Estimated by a model fitted to DFT

## Cmmm Nb5B6(010) on Pm-3m ScRh3(110)
ML-predicted r2SCAN+rVV10 results
work of separation W_sep: 5.11 J m-2

## molybdite-type MoO3 (100) covered by CuAu (101)
ML-predicted r2SCAN+rVV10 results
remark: this method failed a lab check: a work of adhesion's change between two substrates
work of separation W_sep: 0.71 J m-2

## rhombohedral CaSnO3 (01-12)/monoclinic SrAl4O7 (100) interface
ML-predicted r2SCAN+rVV10 results
work of separation W_sep: 1.05 J m-2

## TaN (10-10) (P-6m2)/cubic PbSe (100) interface
ML-predicted r2SCAN+rVV10 results
remark: this method failed a lab check: work of separation
work of separation W_sep: 0.58 J m-2